BaO6SnY2 (space group R3m, No. 160) by ML-r2SCANh → formation enthalpy -3.09 eV per atom
B2Co2LaRh (space group Cmmm, No. 65) by ML-r²SCAN → formation enthalpy -0.40 eV per atom
CuLi5Sc6 (space group Cmmm, No. 65) by ML-r²SCAN → formation enthalpy 0.03 eV per atom
SrAu3I3Br6 (space group Pnma) by ML-r2SCAN+rVV10 → formation enthalpy -0.60 eV per atom
B2CaGa8La (space group P6/mmm, No. 191) by ML-r²SCAN → formation enthalpy -0.28 eV per atom
Ag15Ca3Co3MoSi6 (space group Immm, No. 71) by ML-r²SCAN → formation enthalpy -0.09 eV per atom
F9HgNa2Rb3 (space group P-3m1, No. 164) by ML-r²SCAN → formation enthalpy -2.36 eV per atom
Be2CaH8Mg (space group P-3, No. 147) by ML-r²SCAN → formation enthalpy -0.32 eV per atom
manganese mononitride (MnN) (space group Fm-3m, No. 225) by ML-r²SCAN → formation enthalpy -0.55 eV per atom
Ag7Ga36Mg28Y3 (space group P-62m, No. 189) by ML-r²SCAN → formation enthalpy -0.20 eV per atom
Au2Ca3Pt12Y6Zn4 (space group P-3m1, No. 164) by ML-r²SCAN → formation enthalpy -1.03 eV per atom
Mo3Se4Te2 (space group Cm, No. 8) by ML-r2SCAN+rVV10 → formation enthalpy -0.58 eV per atom
HfN2Zn (space group P2_1/c, No. 14) by ML-r²SCAN → formation enthalpy -1.15 eV per atom
Lu4BN2 (space group C2/m) by ML-r²SCAN → formation enthalpy -1.24 eV per atom
Ag2BaSe2 (space group Pnma, No. 62) by ML-r2SCAN+rVV10 → formation enthalpy -1.06 eV per atom
BiSi2 (space group Pmma, No. 51) by ML-r2SCAN+rVV10 → formation enthalpy 0.14 eV per atom
YV2Ga4 (space group I4/mmm) by ML-r²SCAN → formation enthalpy -0.49 eV per atom
Rh3Sn2Y (space group P6/mmm, No. 191) by ML-r²SCAN → formation enthalpy -0.66 eV per atom
Li2AcAlS4 (space group I-42m) by ML-r²SCAN → formation enthalpy -1.82 eV per atom
HfO7Ta2 (space group Ima2, No. 46) by ML-HSE → formation enthalpy -3.12 eV per atom
Nb3PaPdTl (space group Cmcm, No. 63) by ML-r2SCAN+rVV10 → formation enthalpy -0.09 eV per atom
SnGa3 (space group Cmcm) by ML-r2SCAN+rVV10 → formation enthalpy 0.11 eV per atom
Ba2Ni3PtAs4 (space group P-4m2) by ML-r²SCAN → formation enthalpy -0.71 eV per atom
Ca4Ge5Rb (space group Cmcm, No. 63) by ML-r²SCAN → formation enthalpy -0.57 eV per atom